{"formula": "P21/m HfSe3(101) on Im-3m V(111)", "xc": "ML-r2SCAN+rVV10", "minimum interfacial distance [angstrom]": 2.39}
{"formula": "InAs0.75Sb0.25/In0.9375Ga0.0625As on In0.5Al0.5Sb(001)", "xc": "ML-HSE06 + SOC", "predicted energy gap of In₀.₉₃₇₅Ga₀.₀₆₂₅As [eV]": 0.117}